# Predictions of a model fitted to DFT for possibly hypothetical materials

thallium(III) fluoride in Pnma, orthorhombic, absolute temperature 300 K by ML-DFT-r2SCAN → isotopically pure lattice thermal conductivity 2.5 W/(m·K)
AgScS2 in R-3m, rhombohedral, absolute temperature 300 K by ML-r²SCAN+rVV10 → isotopically pure lattice thermal conductivity 2.7 W/(m·K)
K4ThO4 in P-1, temperature: 300 by ML-DFT-r2SCAN → average lattice thermal conductivity κ_L at room temperature without isotope scattering (Boltzmann transport equation, r2SCAN) 1.6 W/(m·K)
MnZnO4 in P2/c, monoclinic, absolute temperature 300 K by ML-r²SCAN+U → isotopically pure lattice thermal conductivity 7 W/(m·K)
ZrNO4 in P-1, triclinic, absolute temperature 300 K by ML-DFT-r2SCAN → isotopically pure lattice thermal conductivity 3.0 W/(m·K)
LaScSe3 in Cc, monoclinic, absolute temperature 300 K by ML-r²SCAN+rVV10 → isotopically pure lattice thermal conductivity 1.2 W/(m·K)
Sr2LuVO6 in P-3c1, at 300 K by ML-DFT-r2SCAN → isotopically pure lattice thermal conductivity 1.9 W/(m·K)
Be2W3O8 in P63mc, hexagonal, temperature: 300 by ML-DFT-r2SCAN → average lattice thermal conductivity κ_L at room temperature without isotope scattering (Boltzmann transport equation, r2SCAN) 25 W/(m·K)
Ca6Sn2PF in Fm-3m, cubic, absolute temperature 300 K by ML-DFT-r2SCAN → isotopically pure lattice thermal conductivity 2.3 W/(m·K)
Ca2MgCrO6 in P21/c, at 300 K by ML-DFT-r2SCAN → isotopically pure lattice thermal conductivity 5 W/(m·K)
NiPtAu2S4 in P2/m, monoclinic by ML-DFT-r2SCAN → average lattice thermal conductivity κ_L at room temperature without isotope scattering (Boltzmann transport equation, r2SCAN) 16 W/(m·K)
Li3CuS2 in Ibam, orthorhombic, temperature: 300 by ML-DFT-r2SCAN → average lattice thermal conductivity κ_L at room temperature without isotope scattering (Boltzmann transport equation, r2SCAN) 3 W/(m·K)